Machine-learning estimates, not calculations

Compound & Symmetry & System & Method & Migration barrier [eV] \\
\hline
zirconia & P4$_{2}$/nmc & calcium interstitial migration, tetragonal, 2+ charge state & ML-predicted r2SCAN & 1.98 \\